Estimates for ideal, clean interfaces

Calculations on a monoclinic Ga<sub>2</sub>O<sub>3</sub>(100)/InGaAs<sub>2</sub>(001) [zincblende (100)] junction with ML-estimated r2SCAN+rVV10 yield an interfacial work of separation of 0.57 J/m2.
With ML-estimated r2SCAN+rVV10, we obtain for a NbAs<sub>2</sub>(001)/WSe<sub>2</sub>(0001) junction (remark: this method failed a lab check: work of separation) an interfacial work of separation of 0.82 J/m2.
With ML-estimated r2SCAN+rVV10, we obtain for a LaSn<sub>3</sub>(100)/Ba<sub>3</sub>GeO(010) junction (remark: this method failed a lab check: work of separation) an interfacial work of separation of 0.93 J/m2.
With ML-estimated r2SCAN+rVV10, we obtain for a PdTe<sub>2</sub>(0001)/DyH<sub>2</sub>(111) junction an interfacial work of separation of 1.47 J/m2.
With ML-estimated r2SCAN+rVV10, we obtain for P-3m1 La2O2S(01-11) on Fm-3m BaO(100) an interfacial work of separation of 0.77 J/m2.
With ML-estimated r2SCAN+rVV10, we obtain for Cmcm NiB(110) on F-43m AlAs(100) (remark: this method failed a lab check: work of separation) an interfacial work of separation of 2.23 J/m2.
Calculations on Pbcn W2C(111) on Pmc21 AlGaN2(110) [wurtzite (10-10)] with ML-estimated r2SCAN+rVV10 (remark: this method failed a lab check: work of separation) yield an interfacial work of separation of 2.8 J/m2.
With ML-estimated r2SCAN+rVV10, we obtain for a Li<sub>2</sub>AgSb(100)/trigonal La<sub>2</sub>O<sub>3</sub>(0001) junction an interfacial work of separation of 0.86 J/m2.
Calculations on a Sb<sub>2</sub>Te(0001)/CoGe<sub>2</sub>(201) junction with ML-estimated r2SCAN+rVV10 yield an interfacial work of separation of 0.97 J/m2.
With ML-estimated r2SCAN+rVV10, we obtain for a Nb<sub>3</sub>Al<sub>2</sub>C(100)/BaTiF<sub>6</sub>(10-10) junction (remark: this method failed a lab check: work of separation) an interfacial work of separation of 1.02 J/m2.
With ML-estimated r2SCAN+rVV10, we obtain for Fm-3m Rh(111) on P-3m1 Ac2O3(0001) (remark: this method failed a lab check: work of separation) an interfacial work of separation of 1.88 J/m2.
Calculations on a Nb<sub>2</sub>Se(100)/Ge<sub>3</sub>N<sub>4</sub>(10-10) junction with ML-estimated r2SCAN+rVV10 (remark: this method failed a lab check: work of separation) yield an interfacial work of separation of 2.06 J/m2.
With ML-estimated r2SCAN+rVV10, we obtain for Pm-3m TiIr3(111) on I4/mmm Sr2ZnN2(001) (remark: this method failed a lab check: work of separation) an interfacial work of separation of 1.2 J/m2.
Calculations on a MoN(10-10)/SrHg(100) junction with ML-estimated r2SCAN+rVV10 yield an interfacial work of separation of 2.19 J/m2.
Calculations on a RuAl(110)/KLaO<sub>2</sub>(10-14) junction with ML-estimated r2SCAN+rVV10 (remark: this method failed a lab check: work of separation) yield an interfacial work of separation of 0.79 J/m2.
Calculations on a CdAs<sub>2</sub>O<sub>6</sub>(10-10)/ZnO<sub>2</sub>H<sub>2</sub>(101) junction with ML-estimated r2SCAN+rVV10 yield an interfacial work of separation of 0.97 J/m2.
Calculations on a CuGaSe<sub>2</sub>(110)/LaScO<sub>3</sub>(001) junction with ML-estimated r2SCAN+rVV10 yield an interfacial work of separation of 1.19 J/m2.
Calculations on a KO(110)/ZnSiN<sub>2</sub>(100) junction with ML-estimated r2SCAN+rVV10 yield an interfacial work of separation of 2.06 J/m2.
Calculations on a CdO(100)/LuTaO<sub>4</sub>(11-1) junction with ML-estimated r2SCAN+rVV10 yield an interfacial work of separation of 1.28 J/m2.
With ML-estimated r2SCAN+rVV10, we obtain for Co(0001) deposited on Zr-terminated SrZrO<sub>3</sub>(101) (orthorhombic perovskite structure) (remark: this method failed a lab check: a work of adhesion's change between two substrates) an interfacial work of separation of 1.61 J/m2.
With ML-estimated r2SCAN+rVV10, we obtain for Pnma IrGe(011) on F-43m GaSb(110) (remark: this method failed a lab check: work of separation) an interfacial work of separation of 1.48 J/m2.
With ML-estimated r2SCAN+rVV10, we obtain for a MgCu<sub>2</sub>(111)/La<sub>2</sub>O<sub>2</sub>S(0001) junction (remark: this method failed a lab check: work of separation) an interfacial work of separation of 1.06 J/m2.
Calculations on Na(110) deposited on Ta<sub>2</sub>C(01−12) (anti-CdI2 structure) with ML-estimated r2SCAN+rVV10 (remark: this method has passed no lab check, and failed one on pairs that react) yield an interfacial work of separation of 1.36 J/m2.
With ML-estimated r2SCAN+rVV10, we obtain for a NiS(11-20)/VB<sub>2</sub>(10-12) junction an interfacial work of separation of 3.07 J/m2.
With ML-estimated r2SCAN+rVV10, we obtain for an YP(100)/Lu(10-10) junction an interfacial work of separation of 1.83 J/m2.
With ML-estimated r2SCAN+rVV10, we obtain for Pm-3n V3Si(110) on P-3m1 ZrSe2(0001) (remark: this method failed a lab check: work of separation) an interfacial work of separation of 2.31 J/m2.
Calculations on Be(0001) deposited on VSi<sub>2</sub>(0001) (C40 structure) with ML-estimated r2SCAN+rVV10 (remark: this method has passed no lab check, and failed one on pairs that react) yield an interfacial work of separation of 2.89 J/m2.
Calculations on Be(0001) on W2C(101) (ζ-Fe2N structure) with ML-estimated r2SCAN+rVV10 (remark: this method has passed no lab check, and failed one on pairs that react) yield an interfacial work of separation of 3.6 J/m2.
With ML-estimated r2SCAN+rVV10, we obtain for a TaGe<sub>2</sub>(10-10)/RuB<sub>2</sub>(110) junction an interfacial work of separation of 3.11 J/m2.
Calculations on Pm-3m Sr3BiN(110) on I4/mmm K2UO4(001) with ML-estimated r2SCAN+rVV10 yield an interfacial work of separation of 0.66 J/m2.
With ML-estimated r2SCAN+rVV10, we obtain for a Hf<sub>2</sub>S(10-12)/Au(110) junction an interfacial work of separation of 3.78 J/m2.
With ML-estimated r2SCAN+rVV10, we obtain for P6/mmm ThNi2(10-10) on Pm-3n W(100) an interfacial work of separation of 5.39 J/m2.